BaP3 (C2/m), Ga on P's site; ML-r²SCAN+rVV10 with HSE06 band edges (remark: further charges may be stable); transition level above valence band (0/-1) 0.76 eV
silicon nitride (Fd3̄m, no. 227), As substitutional on N (As_N); ML-HSE06 (remark: further charges may be stable); transition level above valence band (0/-1) 4.34 eV
Cu2ZrSe3 (C2/m), Zr vacancy; ML-DD-RSH-CAM (remark: further charges may be stable); transition level above valence band (0/-1) 0.18 eV
Sr₄TeTi₂O₁₀ (Cmce, no. 64), Ti vacancy (V_Ti); ML-r²SCAN with HSE06 band edges (remark: further charges may be stable); transition level above valence band (0/-1) 0.89 eV
YCuO2 (P63/mmc), Sm on Cu's site; ML-HSE06 (remark: further charges may be stable; 4f levels left out); transition level above valence band (0/-1) 3.08 eV
Cd₂BeSe₂S (Cmc2₁, no. 36), N substitutional on S (N_S); ML-HSE06 (remark: further charges may be stable); transition level above valence band (0/-1) 0.24 eV
Bi₂Si₃O₉ (P6₃/m, no. 176), Ni substitutional on Bi (Ni_Bi); ML-DD-RSH-CAM (remark: further charges may be stable); transition level above valence band (0/-1) 1.48 eV
Zn₃TeS₂ (Cc, no. 9), S on the Zn site (S_Zn); ML-r²SCAN+rVV10 with HSE06 band edges (remark: further charges may be stable); transition level above valence band (0/-1) 1.40 eV
CsKS3 (P21), F on S's site; ML-DD-RSH-CAM (remark: further charges may be stable); transition level above valence band (0/-1) 1.73 eV
La₃ZnYSe₇ (P6₃, no. 173), Y on the Zn site (Y_Zn); ML-DD-RSH-CAM (remark: further charges may be stable); transition level above valence band (0/-1) 2.56 eV
Ca₃Al₂As₄ (C2/c, no. 15), Fe substitutional on Al (Fe_Al); ML-r²SCAN with HSE06 band edges (remark: further charges may be stable); transition level above valence band (0/-1) 0.60 eV
zirconium silicate (I4₁/a, no. 88), Ti substitutional on O (Ti_O); ML-r²SCAN with HSE06 band edges (remark: further charges may be stable); transition level above valence band (0/-1) 4.61 eV
Mo₂SeO₃ (P3m1, no. 156), O vacancy (V_O); ML-r²SCAN+rVV10 with HSE06 band edges (remark: further charges may be stable); transition level above valence band (0/-1) 1.07 eV
BaBe2Si2O7 (Pmn21), Tb on Ba's site; ML-r²SCAN with HSE06 band edges (remark: further charges may be stable; 4f levels left out); transition level above valence band (0/-1) 6.72 eV
RbCaBi (P4/nmm, no. 129), interstitial Bi (Biᵢ); ML-r²SCAN+rVV10 with HSE06 band edges (remark: further charges may be stable); transition level above valence band (0/-1) 0.99 eV
SrCa₂S₃ (P3̄m1, no. 164), Ni substitutional on Ca (Ni_Ca); ML-r²SCAN with HSE06 band edges (remark: further charges may be stable); transition level above valence band (0/-1) 2.41 eV
SrAl2O4 (P21), Li on Sr's site; ML-HSE06 (remark: further charges may be stable); transition level above valence band (0/-1) 0.81 eV
SrGaGeH (P3m1, no. 156), Al substitutional on Ge (Al_Ge); ML-r²SCAN with HSE06 band edges (remark: further charges may be stable); transition level above valence band (0/-1) 0.18 eV
Rb₃Na₁₅Ag₃Bi₇ (P4̄2₁m, no. 113), Gd substitutional on Na (Gd_Na); ML-r²SCAN+rVV10 with HSE06 band edges (remark: further charges may be stable; 4f levels left out); transition level above valence band (0/-1) 1.01 eV
BaGeSiS₄ (P2₁/m, no. 11), Pm substitutional on Ge (Pm_Ge); ML-HSE06 (remark: further charges may be stable; 4f levels left out); transition level above valence band (0/-1) 3.02 eV
Li₅Pr₄Si₄O₁₆F (I4̄, no. 82), Li vacancy (V_Li); ML-r²SCAN with HSE06 band edges (remark: further charges may be stable; 4f levels left out); transition level above valence band (0/-1) 1.46 eV
CaGa₂Ti₂O₈ (P2₁/c, no. 14), Zn substitutional on Ga (Zn_Ga); ML-HSE06 (remark: further charges may be stable); transition level above valence band (0/-1) 1.14 eV
RuGeTe₃ (R3̄, no. 148), H interstitial defect (Hᵢ); ML-r²SCAN+rVV10 with HSE06 band edges (remark: further charges may be stable); transition level above valence band (0/-1) 0.55 eV
BaPb2O3 (P1), interstitial H; ML-HSE06 (remark: further charges may be stable); transition level above valence band (0/-1) 2.40 eV
BaAs₂S₄ (Cc, no. 9), K substitutional on Ba (K_Ba); ML-r²SCAN+rVV10 with HSE06 band edges (remark: further charges may be stable); transition level above valence band (0/-1) 0.45 eV
TeSe (P1, no. 1), Si substitutional on Se (Si_Se); ML-HSE06 (remark: further charges may be stable); transition level above valence band (0/-1) 0.52 eV
Ga₂SeS₂ (Imm2, no. 44), Se vacancy (V_Se); ML-r²SCAN with HSE06 band edges (remark: further charges may be stable); transition level above valence band (0/-1) 1.85 eV
ErPTe (P2₁3, no. 198), N substitutional on Te (N_Te); ML-HSE06 (remark: further charges may be stable; 4f levels left out); transition level above valence band (0/-1) 0.08 eV
silver antimony sulfide (C2/c, no. 15), In substitutional on S (In_S); ML-HSE06 (remark: further charges may be stable); transition level above valence band (0/-1) 1.23 eV
Cd₄SeS₃ (R3m, no. 160), Li substitutional on Cd (Li_Cd); ML-r²SCAN+rVV10 with HSE06 band edges (remark: further charges may be stable); transition level above valence band (0/-1) 0.12 eV
tin nitride (Fd3̄m, no. 227), Al substitutional on Sn (Al_Sn); ML-HSE06 (remark: further charges may be stable); transition level above valence band (0/-1) 0.24 eV
niobium oxynitride (P2₁/c, no. 14), Ti substitutional on Nb (Ti_Nb); ML-DD-RSH-CAM (remark: further charges may be stable); transition level above valence band (0/-1) 0.57 eV